Surrogate-model predictions

| formula | space group | system | method | result |
|---|---|---|---|---|
| silicon | - | Na_i defect next to an interstitial F atom | ML-HSE06 | binding energy of the neutral pair 1.5 eV |
| monoclinic HfO2 | P21/c | substitutional Cu on the Hf site and an interstitial Cu atom side by side | ML-HSE06 | binding energy (positive if they attract) (Cu_Hf(-2) + Cu_i(+1) → Cu_Hf–Cu_i(-1)) 2.02 eV |
| 2H-MoS2 | - | 1NN complex of Li occupying one Mo site with W at a site normally held by Mo | surrogate HSE06 | fixed-charge binding energy for Li_Mo(-3) + W_Mo(0) → Li_Mo–W_Mo(-3) -0.09 eV |
| 4H-SiC | P63mc | Ge_Si-Li_i pair | ML-predicted HSE06 | binding energy evaluated at the valence band's top 0.12 eV |
| wurtzite GaN | - | Nb_Ga-S_N pair | ML-estimated HSE06 | neutral binding energy 0.38 eV |
| alpha-quartz SiO2 | P3221 | nearest-neighbour configuration of the Cd_Si substitutional defect and one Sn atom in place of a host Si atom | surrogate HSE06 | complex binding energy with E_F at the valence band's top 0.32 eV |
| HfZrO4 | Pc | first-neighbour pair formed by La occupying one Zr site and a single Ti atom replacing Zr, an ordered alloy | surrogate HSE06 | reaction energy gain for La_Zr(+1) + Ti_Zr(+1) → La_Zr–Ti_Zr(+2) 0.33 eV |
| alpha-Al2O3 | R-3c | Hf_Al-In_Al complex | ML-HSE06 | fixed-charge binding energy for Hf_Al(-1) + In_Al(0) → Hf_Al–In_Al(-1) 1.48 eV |